Rb$_{2}$FeSe$_{2}$ (space group Ibam), neutral selenium monovacancy (VSe), μ_Se at the Se-rich limit | ML-r2SCAN+rVV10 | ΔE$_{f}$ 4.06 eV
ZnCo6CuGe2 (space group Pm-3m), neutral Co vacancy, Co-rich | ML-r2SCAN | ΔE$_{f}$ 0.22 eV
Tl$_{2}$HfSeO$_{2}$ (space group P2$_{1}$/m), neutral selenium monovacancy (VSe), μ_Se at the Se-rich limit | ML-r2SCAN+rVV10 | ΔE$_{f}$ 3.03 eV
Nb5Ni2B5 (space group Cmcm), neutral Ni vacancy, Ni-rich | ML-r2SCAN | ΔE$_{f}$ 2.24 eV
La$_{2}$Co$_{3}$NiAs$_{4}$ (space group P$\bar{4}$m2), neutral arsenic monovacancy (VAs), μ_As at the As-rich limit | ML-r2SCAN | ΔE$_{f}$ 2.48 eV
SrCuSbS$_{3}$ (space group P2$_{1}$/m), neutral copper monovacancy (VCu), μ_Cu at the Cu-rich limit | ML-r2SCAN+rVV10 | ΔE$_{f}$ 0.25 eV
YZr$_{4}$N$_{4}$ (space group Cm), neutral nitrogen monovacancy (VN), μ_N at the N-rich limit | ML-r2SCAN | ΔE$_{f}$ 4.00 eV
AgCr$_{2}$S$_{4}$ (space group Fd$\bar{3}$m), neutral chromium monovacancy (VCr), μ_Cr at the Cr-rich limit | ML-r2SCAN | ΔE$_{f}$ 4.78 eV
CsNdNb$_{2}$O$_{7}$ (space group P4/mmm), neutral oxygen monovacancy (VO), μ_O at the O-rich limit | ML-r2SCAN | ΔE$_{f}$ 4.43 eV
WAs$_{2}$Te$_{2}$ (space group R3m), neutral tellurium monovacancy (VTe), μ_Te at the Te-rich limit | ML-r2SCAN+rVV10 | ΔE$_{f}$ 2.35 eV
B$_{5}$C$_{2}$ (space group C2), neutral carbon monovacancy (VC), μ_C at the C-rich limit | ML-r2SCAN | ΔE$_{f}$ 2.62 eV
Sr$_{2}$Li$_{3}$Cu$_{4}$Bi$_{3}$Te$_{3}$O$_{7}$ (space group P6mm), neutral lithium monovacancy (VLi), μ_Li at the Li-rich limit | ML-r2SCAN | ΔE$_{f}$ 2.06 eV